Estimates only: a machine-learned model predicted what each named method would give, and no value below is a calculation or measurement. Some random noise has been added.

The table lists the ML-predicted r²SCAN+rVV10 work of separation for the Na(110)/B-terminated TiB2(0001) interface after the addition of N impurities at 4.2e14 cm⁻² (remark: this method has passed no lab check, and failed one on pairs that react) as 2.7 J/m².
For Cu(111) deposited over N at a coverage of 0.47 ML on Ru-terminated RuSi(111) (remark: this method has passed no lab check, and failed one on pairs that react), the interfacial work of separation expected from ML-predicted r²SCAN+rVV10 is 2.1 J/m².
Within the ML-predicted r2SCAN meta-GGA approximation, the relaxed separation energy per unit area for an interface holding H at 1/3 monolayer coverage between Mg(0001) and MgO(001) (remark: not checked against measurements) takes the value about 0.3 J/m².
According to ML-predicted r2SCAN meta-GGA, the interfacial work of separation (both surfaces relaxed, impurity retained by the one that binds it more strongly) for the CuAu(101)-on-Nb2C(01-11) interface carrying P at 1.9 atoms per nm² (remark: not checked against measurements) equals 1.7 J/m².
The ML-predicted r²SCAN+rVV10 number for the relaxed work of separation of Zr(0001) deposited over 3.4 atoms/nm² of F on TiSi(110) (remark: this method has passed no lab check, and failed one on pairs that react) is 2.4 J/m².
In this work, the relaxed work of separation (impurity left on the energetically preferred surface) for Al(111) in contact with ε-TaN-type TaN(11-20) across an interface containing an amount of O equivalent to 3/4 ML (remark: not checked against measurements) at the ML-predicted r2SCAN meta-GGA level is 1.6 J/m².
Within the ML-predicted r2SCAN meta-GGA approximation, the separation energy per unit area (after relaxation, impurity kept on the side that minimizes the energy) for an overlayer of Pd(111) on tetragonal zirconia-type HfO2(101) with 0.14 ML of O at the buried interface (remark: not checked against measurements) takes the value about 0.7 J/m².
The value we adopt for the ML-predicted r2SCAN meta-GGA relaxed interfacial work of separation of Ru(0001) on corundum-type In2O3(0001) with 12.7 Al atoms per square nanometre where the two meet (remark: not checked against measurements) is 2.6 J/m².
Note that the ML-predicted r2SCAN meta-GGA relaxed work of separation (impurity left on the energetically preferred surface) for Al(001) bonded to LiF(001) with a sheet density of 1.1e15 H atoms per cm² in between (remark: not checked against measurements) is about 0.3 J/m².
Within ML-predicted r²SCAN+rVV10, the relaxed separation work (lower of the values for leaving the impurity on the film or on the substrate) for an overlayer of Cu3Au(111) on IrO2(110) with 5.8e14 atoms/cm² of C at the buried interface (remark: this method has passed no lab check, and failed one on pairs that react) comes to 2.0 J/m².
Note that the ML-predicted r2SCAN meta-GGA work of adhesion (energy per area to part the interface into relaxed surfaces, leaving the impurity where the energy is lower) for a film of Pd(111) on polar orthorhombic hafnia-type ZrO2(210) with S at a dose of 2.6e14 cm^-2 at the interface (remark: not checked against measurements) is 0.6 J/m².
